ML estimates for possibly hypothetical materials:

| Crystal | Symmetry | Theory | Remark | Result |
|---|---|---|---|---|
| SnO2(110) covered by Hf(0001) | - | ML-r2SCAN+rVV10 with HSE06 band edges | - | Ec − EF at the interface -0.5 eV |
| BeAg2SiS4 | I-4, no. 82 | ML-DFT (r2SCAN) | - | directionally averaged lattice thermal conductivity κl at 300 K for a monoisotopic composition (Peierls–Boltzmann equation, r2SCAN) 1.3 W/m-K |
| AuCo on an amorphous HfO2 substrate | - | ML-DFT (r2SCAN) | a learned potential made the glass | work of adhesion Wad for rigid separation 0.8 J/m2 |
| VNiP | Pnma | ML-DFT (r2SCAN) | - | ρ(300 K) 57 micro-ohm cm |